ML-HSE06 predicts that LiBa4B3Sb6 in Im-3m has a refraction index of 3.0.